| Formula | Method | Remark | Result |
|---|---|---|---|
| Pm-3m PdCu<sub>3</sub>(100)/Fm-3m Li<sub>2</sub>Te(110) stack | ML-r2SCAN+rVV10 with HSE06 band edges | this method failed a lab check | n-SBH 1.16 eV |
| Pd alloyed with Fe (T = 550 K) | ML-r2SCAN | - | ΔG<sub>seg</sub> at grain boundaries -0.08 eV |